Rough figures, taken from calculations and perturbed at random

Calculations on beryllium in place of one silicon atom paired with magnesium at a silicon site in 4H-SiC with approximate HSE06 yield a reaction energy gain for Be_Si(0) + Mg_Si(0) → Be_Si–Mg_Si(0) of 1 eV.